A fitted model's guesses for materials that may not exist (not calculations)

Calculations on KScPuCl6 [P-31c] with ML-r2SCAN+rVV10 shifted to the HSE06 gap yield a long-wavelength refractive index of 2.09.

With ML-r2SCAN shifted to the HSE06 gap, we obtain for Na2MgMnRh2F12 [P21/c] a long-wavelength refractive index of 1.60.

Calculations on Ge$_{5}$H$_{9}$Br$_{4}$SbN$_{2}$ [P2$_{1}$] with ML-r2SCAN+rVV10 shifted to the HSE06 gap yield a long-wavelength refractive index of 2.21.

With ML-r2SCAN+rVV10 shifted to the HSE06 gap, we obtain for RbAg3HfSe4 [P-43m] a long-wavelength refractive index of 2.25.